Machine-learning estimates, not calculations

an Al2O3(100) [C2/m]/ThO2(110) [Fm-3m] stack was studied in estimated r²SCAN+rVV10, where its work of interfacial separation equals 1.2 J/m2.

Ta2O5(110) covered by Pt3Sn(111) was studied in estimated r²SCAN+rVV10 (remark: this method failed a lab check: a work of adhesion's change between two substrates), where its work of separation (WoS) equals 1.05 J/m2.

Within estimated r²SCAN+rVV10, a HoHg(110) [Pm-3m]/BaAg2(011) [Imma] stack is found to have a work of interfacial separation of 1.43 J/m2.

a Nb3Se4(10-10) [P63/m]/ScF3(110) [Pm-3m] stack was studied in estimated r²SCAN+rVV10 (remark: this method failed a lab check: work of separation), where its work of interfacial separation equals 0.71 J/m2.

a TaAs2(20-1) [C2/m]/YSi(111) [Cmcm] stack was studied in estimated r²SCAN+rVV10, where its work of interfacial separation equals 2.29 J/m2.

a Pt(100) [Fm-3m]/NaScO2(0001) [R-3m] stack was studied in estimated r²SCAN+rVV10 (remark: this method failed a lab check: work of separation), where its work of interfacial separation equals 0.86 J/m2.

Within estimated r²SCAN+rVV10, I4/mcm W5Si3(100) on P42/mnm MoO2(001) is found to have a work of interfacial separation of 2.85 J/m2.

a Rb2S(110) [Fm-3m]/KMgF3(100) [Pm-3m] stack was studied in estimated r²SCAN+rVV10, where its work of interfacial separation equals 0.51 J/m2.

a BaCl2(100) [Pnma]/CsPbF3(100) [Pm-3m] stack was studied in estimated r²SCAN+rVV10, where its work of interfacial separation equals 0.42 J/m2.

Within estimated r²SCAN+rVV10, a ZnO2H2(001) [P212121]/CdP2(010) [Pna21] stack is found to have a work of interfacial separation of 0.62 J/m2.

Within estimated r²SCAN+rVV10, Pm-3m ScRh3(100) on I-42m Cu2CdGeTe4(001) (remark: this method failed a lab check: work of separation) is found to have a work of interfacial separation of 2.66 J/m2.

a Hf5Si3(10-10) [P63/mcm]/Nb3Sn(100) [Pm-3n] stack was studied in estimated r²SCAN+rVV10, where its work of interfacial separation equals 3.86 J/m2.

Within estimated r²SCAN+rVV10, a Nb3B4(001) [Immm]/Nb2B3(010) [Cmcm] stack is found to have a work of interfacial separation of 6.76 J/m2.

a ZnPtF6(12-32) [R-3]/Al2O3(0001) [R-3c] stack was studied in estimated r²SCAN+rVV10, where its work of interfacial separation equals 0.9 J/m2.

Within estimated r²SCAN+rVV10, a GdAlO3(001) [Pnma]/CeO2(110) [Fm-3m] stack is found to have a work of interfacial separation of 2.14 J/m2.

I4/mmm PbF4(001) on I4/mcm Ba3TiS5(001) was studied in estimated r²SCAN+rVV10, where its work of interfacial separation equals 2.4 J/m2.